Learned estimates of DFT results for real and hypothetical materials:

crystal & space group & functional & refractive index at 589 nm \\
\hline
Pb$_{2}$CrO$_{5}$(OH) & Cm & ML-r2SCAN shifted to the HSE06 gap & 2.54 \\
Cs(H2TeO3)(HTeO3) & P1 & ML-r2SCAN shifted to the HSE06 gap & 1.85 \\
Ra4SiI4 & Cm & ML-r2SCAN+rVV10 shifted to the HSE06 gap & 2.36 \\
K$_{3}$Y$_{2}$NpO$_{6}$ & C2/m & ML-r2SCAN+rVV10 shifted to the HSE06 gap & 2.08 \\
BiMo$_{5}$Ir$_{3}$O$_{22}$ & I-4m2 & ML-r2SCAN+U shifted to the HSE06 gap & 2.52 \\
La$_{3}$UTl$_{4}$GaS$_{10}$ & P-3m1 & ML-r2SCAN+rVV10 shifted to the HSE06 gap & 2.60 \\
Li$_{5}$PaO$_{5}$ & C2/m & ML-r2SCAN shifted to the HSE06 gap & 1.82 \\
La$_{2}$MgO$_{4}$ & I-42d & ML-r2SCAN shifted to the HSE06 gap & 2.02 \\
KGaH3 & P21/c & ML-r2SCAN shifted to the HSE06 gap & 1.82 \\
CaAl$_{2}$TiO$_{6}$ & C2/c & ML-r2SCAN shifted to the HSE06 gap & 1.80 \\
SrBiO(AlO3) & P21/c & ML-r2SCAN shifted to the HSE06 gap & 1.99 \\
MgMnReO6 & P-31c & ML-r2SCAN+U shifted to the HSE06 gap & 2.73 \\